a Pm$\bar{3}$m HoTl (110) contact to P4/mmm K$_2$PdCl$_4$ (201) was studied in ML-r2SCAN+rVV10 with HSE06 band edges (remark: this method failed a lab check; 4f levels left out), where its n-type SBH equals 0.40 eV.
Cr3Ga on Ga2AsSb(001) was studied in ML-r2SCAN with HSE06 band edges (remark: this method failed a lab check), where its n-type SBH equals 0.18 eV.
the (1 0 0) Sr$_3$GeN surface (space group No. 221) was studied in ML-r2SCAN+rVV10, where its work function Φ equals 2.61 eV.
Zr4IrPd3 (space group Pm) was studied in ML-r²SCAN, where its heat of formation equals -0.78 eV/atom.
Within ML-r2SCAN+rVV10 with HSE06 band edges, 1L InSe contacted by Cr (110) (remark: this method failed a lab check) is found to have an n-type SBH of 0.93 eV.
Within ML-PBEsol, the (0001) Y$_2$Cu$_3$Zn$_8$Co$_6$ surface (space group No. 166) is found to have a surface energy per unit area of 1.67 J m-2.
Hg0.1875Cd0.8125S/InP on ZnSe(001) was studied in ML-HSE06+SOC (remark: this method failed a lab check), where its VBO (first layer relative to the second layer) equals -0.83 eV.
An indium vacancy in AgInSnTe$_4$ (space group No. 82) (in the growth that favours it most) was studied in ML-r2SCAN+rVV10 with HSE06 band edges (remark: further charges may be stable), where its defect formation energy with E$_F$ halfway between the VBM and CBM equals 1.43 eV.
SbIn$_4$Te$_3$ (space group No. 139) was studied in ML-r²SCAN, where its heat of formation equals -0.33 eV/atom.
Within ML-r2SCAN+rVV10, from the Fermi surface, MnSn4 (space group I4/mmm) is found to have an average plasma frequency of 5.79 eV.
Within ML-r2SCAN+D3, Si$_{10}$Sb$_{20}$S$_{70}$ glass (remark: a learned potential made the glass) is found to have an estimated E$_g$ excluding tail states of 1.90 eV.
Within ML-r2SCAN with HSE06 band edges, ZrPt3 on diamond(001) (remark: this method failed a lab check) is found to have an n-type SBH of 4.37 eV.
CuZn(110) on BaO-ended BaZrO3(001) (cubic perovskite structure) was studied in ML-r2SCAN+rVV10 with HSE06 band edges, where its n-type SBH equals 1.88 eV.
Pt$_3$Sn (111) on ThH2-structured Pt$_2$Si (112) was studied in ML-r2SCAN+rVV10 (remark: this method failed a lab check), where its work of separation (WoS) equals 2.99 J m-2.
Within ML-r²SCAN, a neutral zinc vacancy in YPd$_2$Zn$_9$ (space group No. 141) (Zn-rich) is found to have a defect formation enthalpy ΔH$_f$ of 0.96 eV.
Within ML-HSE06, Ca$_{11}$SnSb$_9$ (space group No. 45) is found to have an estimated bandgap energy of 0.06 eV.
the Si (110)–Rh$_3$Se$_8$ interface was studied in ML-r2SCAN with HSE06 band edges (remark: this method failed a lab check), where its n-type SBH equals 0.37 eV.
Lu$_4$Mg$_2$Zr$_3$PbO$_{15}$ (space group No. 2) (temperature: 300) was studied in ML-r²SCAN, where its r2SCAN-BTE orientationally averaged lattice thermal conductivity at 300 K in the isotopically pure limit equals 1.93 W/(m·K).
LaYCoGa (space group No. 38) was studied in ML-r²SCAN, where its compression modulus equals 57 GPa.
a-Mg$_{0.8}$Sc$_{0.2}$O$_{0.94}$P$_{0.1}$ on InAs was studied in ML-r2SCAN with hybrid band edges (remark: a learned potential made the glass; this method failed a lab check), where its ΔE$_c$ (barrier for electrons) equals 2.97 eV.
Within ML-r²SCAN, TaW$_2$Mo (space group No. 47) is found to have an estimated bandgap energy of 0.00 eV.
Within ML-r2SCAN with HSE06 band edges, the SiGe (110)–ScPd$_2$Ga interface (remark: this method failed a lab check) is found to have an n-type SBH of 0.60 eV.
Interstitial B in Bi8Se3S9 (space group P-1) was studied in an ML model of the study of a defect (r2SCAN+rVV10, against HSE06's band edges) (remark: further charges may be stable), where its defect formation energy (DFE) with E$_F$ at the center of the band gap, under defect-favoring growth conditions equals -0.32 eV.
Within ML-r²SCAN, the 3C-SiC (110)–Ta$_2$AlC interface is found to have an interfacial energy γ of 1.70 J m-2.
Within ML-r²SCAN, IrBi2 (space group P31m, #157) is found to have a heat of formation of 0.00 eV/atom.
Within ML-r²SCAN, the N-terminated diamond (111)–Mo$_3$Si interface is found to have an interfacial energy γ of 4.86 J m-2.
Within ML-r²SCAN, the (01$\bar{1}$5) La$_4$Rh$_3$S surface (space group No. 166) is found to have a work function Φ of 2.68 eV.
Within ML-r2SCAN with HSE06 band edges, gallium-site tin in ordered Ga$_{0.75}$Al$_{0.25}$N (space group No. 6) (in the growth that favours it most) (remark: further charges may be stable) is found to have a defect formation energy with E$_F$ halfway between the VBM and CBM of 1.21 eV.
Within ML-r²SCAN, the (10-1) surface of Ce2Cu2Ge2C (space group C2/m) is found to have a work function Φ of 3.37 eV.
33.6Y$_2$O$_3$·50.7HfO$_2$·15.7Al$_2$O$_3$ glass was studied in ML-r2SCAN+rVV10 (remark: a learned potential made the glass), where its per-atom formation energy equals -3.70 eV/atom.
Within ML-r²SCAN, SnPd$_3$Ge$_2$ (space group No. 74) is found to have a heat of formation of -0.37 eV/atom.
Tl$_4$GaMo$_2$F$_{14}$ (space group No. 2) was studied in ML-r2SCAN+U+rVV10, where its modulus of rigidity equals 12.5 GPa.